These calculated values have been blurred a little, so none is exact.

In the approximate HSE description of a missing N atom next to a S-on-N substitution (V_N–S_N) in AlN, the E_CBM - E(+3/+2) is 4.82 eV.
Evaluating the metastable E_CBM - E(0/-1) for H at an interstitial site next to an Y-on-Al substitution (H_i–Y_Al) in α-Al2O3 with approximate HSE gives 4.0 eV.
Next is the interface between Fe3Ga and β-Ga2O3(100) (remark: this method failed its lab check), where approximate r2SCAN with HSE06 band edges puts the Schottky barrier to the valence band at about 3.53 eV.
The complex binding energy (neutral pair from neutral constituents, > 0 is attractive) that approximate HSE assigns to a N-on-O substitution next to a C-on-O substitution (N_O–C_O) in low quartz (SiO2) is about 3.08 eV.
Next is Ni_i diffusion in 4H-SiC (q=0), where approximate r²SCAN puts the upper limit of the migration energy for three-dimensional diffusion at 2.17 eV.
Next is Al on Ge's site next to S on Ge's site in diamond-cubic Ge (Fd-3m), where approximate HSE puts the complex binding energy (neutral pair from neutral constituents, > 0 is attractive) at about 1.36 eV.
For reference, the approximate HSE complex binding energy (neutral pair from neutral constituents, > 0 is attractive) for a missing N atom next to a Si-on-B substitution (V_N–Si_B) in c-BN (remark: v_N can rearrange into a lower defect) is 5.7 eV.
Approximate HSE puts the metastable E(-1/-2) - E_VBM for a missing In atom next to a Zr-on-In substitution (V_In–Zr_In) in cubic In2O3 at about 1.32 eV.
For the barrier height for holes going from In0.25Al0.75P to Al0.1875Ga0.8125As of the interface of InxAl1−xP (x = 0.25) with AlxGa1−xAs (x = 0.1875), (001) orientation, at the in-plane lattice constant of GaAs, approximate HSE06 with spin–orbit coupling yields -0.72 eV.
In approximate HSE, the complex binding energy (neutral pair from neutral constituents, > 0 is attractive) associated with H at an interstitial site next to H at an interstitial site (H_i–H_i) in GaP is 3.41 eV.
For the complex binding energy (neutral pair from neutral constituents, > 0 is attractive) for a missing O atom next to a Sr-on-Hf substitution (V_O–Sr_Hf) in ferroelectric orthorhombic HfO2, the approximate HSE value is about 7.31 eV.
Q: What is the approximate r2SCAN+rVV10 with HSE06 band edges barrier height for holes going from HfO2 to K2O for a HfO2(111) (Fm-3m)/K2O(111) (Fm-3m) junction? A: about -4.44 eV.
The approximate r2SCAN with HSE06 band edges value of the Schottky barrier to the valence band for crystalline Ni3Ir on amorphous ZrO2 (remark: a learned potential made the glass; doubtful) is 3.2 eV.
Approximate r²SCAN | a missing C atom next to an Al-on-Si substitution (V_C–Al_Si) in 4H-SiC (P63mc, #186) | E(0/-1) - E_VBM | about 2.20 eV
With exchange and correlation described by approximate PBE0, the E(-1/-2) - E_VBM for a Na-on-Zn substitution next to a Na-on-Zn substitution (Na_Zn–Na_Zn) in ZnO is 1.1 eV.
Method: approximate HSE; property: complex binding energy (neutral pair from neutral constituents, > 0 is attractive); structure: a Sb-on-Ge substitution next to a Ga-on-Ge substitution (Sb_Ge–Ga_Ge) in rutile GeO2; value: about 4.44 eV.
The approximate HSE prediction for the change in band lineup (AlAs minus GaAs) of substitutional B on the Al or Ga site at the AlAs/GaAs(001) heterointerface (1.56×10¹⁴ atoms/cm²) is about 0.00 eV.
